# Surrogate-model predictions for materials that may not exist

- amorphous Ge0.8Nd0.2O1.9 on monolayer WS2: ML-r²SCAN with hybrid band edges (remark: a learned potential made the glass; this method failed a lab check; 4f levels left out) electron tunneling barrier 0.63 eV
- MgN$_{0.1}$O$_{0.86}$/4H-SiC: ML-r²SCAN with hybrid band edges (remark: a learned potential made the glass; this method failed a lab check) electron tunneling barrier -0.79 eV
- Hf$_{0.8}$Ho$_{0.2}$O$_{1.63}$N$_{0.18}$/InGaAs$_2$: ML-r²SCAN with hybrid band edges (remark: a learned potential made the glass; this method failed a lab check; 4f levels left out) electron tunneling barrier 2.65 eV
- amorphous Zn0.8Ta0.2O1.3 on Si3Ge: ML-r²SCAN with hybrid band edges (remark: a learned potential made the glass; this method failed a lab check) electron tunneling barrier 0.13 eV
- Lu$_{0.6}$Ta$_{0.4}$O$_{1.9}$/WS$_2$ monolayer: ML-r²SCAN with hybrid band edges (remark: a learned potential made the glass; this method failed a lab check) electron tunneling barrier 1.96 eV
- Si$_{0.2}$Hf$_{0.8}$O$_2$/GaN: ML-r²SCAN with hybrid band edges (remark: a learned potential made the glass; this method failed a lab check) electron tunneling barrier 2.31 eV
- Al$_{0.8}$Ge$_{0.2}$O$_{0.64}$N$_{0.64}$/4H-SiC: ML-r²SCAN with hybrid band edges (remark: a learned potential made the glass; this method failed a lab check) electron tunneling barrier 0.21 eV
- Lu$_{0.7}$Al$_{0.3}$O$_{1.29}$N$_{0.14}$/GaN: ML-r²SCAN with hybrid band edges (remark: a learned potential made the glass; this method failed a lab check) electron tunneling barrier 1.53 eV
- B$_{0.6}$P$_{0.4}$O$_{1.7}$/GaAs: ML-r²SCAN with hybrid band edges (remark: a learned potential made the glass; this method failed a lab check) electron tunneling barrier 4.26 eV
- Mg$_{0.6}$Hf$_{0.4}$O$_{1.4}$/Ge: ML-r²SCAN with hybrid band edges (remark: a learned potential made the glass; this method failed a lab check) electron tunneling barrier 2.75 eV
- Zr$_{0.2}$Ge$_{0.8}$O$_2$/Si$_3$Ge: ML-r²SCAN with hybrid band edges (remark: a learned potential made the glass; this method failed a lab check) electron tunneling barrier 1.06 eV
- InN$_{0.14}$O$_{1.29}$/4H-SiC: ML-r²SCAN with hybrid band edges (remark: a learned potential made the glass; this method failed a lab check) electron tunneling barrier -1.85 eV
- amorphous Si0.8P0.2O1.9 on SiGe: ML-r²SCAN with hybrid band edges (remark: a learned potential made the glass; this method failed a lab check) electron tunneling barrier 3.70 eV
- La$_{0.8}$Zr$_{0.2}$O$_{1.6}$/GaN: ML-r²SCAN with hybrid band edges (remark: a learned potential made the glass; this method failed a lab check) electron tunneling barrier 1.75 eV
- amorphous La0.9Sr0.1O1.45 on GaN: ML-r²SCAN with hybrid band edges (remark: a learned potential made the glass; this method failed a lab check) electron tunneling barrier 1.64 eV
- Sc$_{0.8}$Ta$_{0.2}$O$_{1.7}$/GaAs: ML-r²SCAN with hybrid band edges (remark: a learned potential made the glass; this method failed a lab check) electron tunneling barrier 1.85 eV